Surrogate-model predictions

Task: estimate the surrogate HSE06 result for Al on Hf's site next to interstitial Cu in monoclinic HfO2 (remark: shallow levels aren't counted).
Answer: ε(+2/+1) above the valence band maximum 0.81 eV